Rough figures, taken from calculations and perturbed at random.

According to approximate hybrid DFT (HSE06), the (2-/-) thermodynamic transition level below the conduction band edge for a defect pair of Hf substituting for Si and C substituting for Si in beta-Si3N4 equals 1.96 eV.
With exchange and correlation described by approximate hybrid DFT (HSE06), the binding energy for neutral pair from neutral constituents (positive if bound) for a defect pair of the O vacancy and S substituting for O in monoclinic HfO2 (P21/c) (remark: a level of S_O–v_O may be missing) is 0.3 eV.
According to approximate hybrid DFT (HSE06), the [0 0 1] migration barrier for Hf_{i} migration in Si3N4 (P63/m, β-phase, q = +2, unpaired electrons: 2) equals about 1.18 eV.
The short answer is that the approximate r2SCAN with HSE06 band edges Schottky barrier Φ_n for TiB on CdTe(001) (remark: this method failed its lab check) is about 0.4 eV.
If you need the CBO (BaZrO3 relative to Ba0.5Pb0.5HfO3) for Ba0.5Pb0.5HfO3/BaZrO3 on BaZrO3(001) (remark: this method failed a lab check: barrier for electrons), approximate dielectric-dependent hybrid with spin–orbit coupling gives 0.0 eV.
The diffusivity activation energy E_A obtained with approximate DFT (r2SCAN) for Cu migration by the vacancy mechanism in Al (Fm-3m, fcc, on Al's site, paired with a vacancy of Al) is 1.65 eV.
Property: CBO (AgIn5Se8 relative to Si); system: tetragonal AgIn5Se8(001) deposited on cubic Si(100); approximate r2SCAN+rVV10 with HSE06 band edges value: about -0.10 eV.
Within the approximate DFT (r2SCAN) approximation, the three-dimensional migration energy for diffusion of Ta-site Al via Ta vacancies in TaC (Fm-3m, rock-salt) (remark: The lowest form has the vacancy as far from the guest as the definition allows, so they may repel, and be kept together only by the definition) takes the value 4.77 eV.
For a defect pair of Hf substituting for Ga and Cl substituting for O in beta-Ga2O3 (C2/m), the binding energy for Cl_{O}• + Hf_{Ga}• -> (Cl_{O}-Hf_{Ga})•• (positive if bound) at the approximate PBE0 level of theory is -0.85 eV.
Question: For P_Si at the a-Ni0.50(Si,Ge)0.50/Si0.5Ge0.5 contact (sample 4, plane 2, site 1, neighbours: 3 Ge, 1 Si), what is the change in electron Schottky barrier height in approximate HSE06 with spin–orbit coupling? Answer: -0.26 eV.
The approximate hybrid DFT (HSE06) functional places the binding energy for neutral pair from neutral constituents (positive if bound) for a defect pair of the F interstitial and Nb substituting for Zr in baddeleyite (ZrO2) (remark: Nb_Zr–F_i can rearrange into a lower defect; the host may rearrange around F_i(0); F_i can rearrange into a lower defect) at about 2.68 eV.
Applied to a-Ti0.50Si0.50/Si interface model 26 with B_Si in plane 3 (site 2, 4 Si in the first shell), approximate r2SCAN (Ansatz, unrelaxed, k points: 4) gives the change in electron Schottky barrier height as 0.35 eV.
The approximate r2SCAN+rVV10 with HSE06 band edges functional places the CBO (Mg3Sb2 relative to Cu2CdSnS4) for P-3m1 Mg3Sb2(0001) on I-42m Cu2CdSnS4(001) at about 1.0 eV.
